These calculated values have been blurred a little, so none is exact

## sapphire (alumina), missing Al atom next to C replacing Al
approximate hybrid DFT (HSE06) results
remark: v_Al can rearrange into a lower defect
binding energy (positive if they attract) (C_Al(+1) + v_Al(-1) → C_Al–v_Al(0)): 2.2 eV

## diamond cubic silicon, substitutional Pt atom next to a substitutional In atom
approximate hybrid DFT (HSE06) results
binding energy (positive if they attract) (In_Si(-1) + Pt_Si(0) → In_Si–Pt_Si(-1)): 1.06 eV

## monoclinic HfO2 (P21/c), In on Hf's site next to Lu on Hf's site
approximate hybrid DFT (HSE06) results
binding energy (positive if they attract) (In_Hf(-1) + Lu_Hf(-1) → In_Hf–Lu_Hf(-2)): -0.64 eV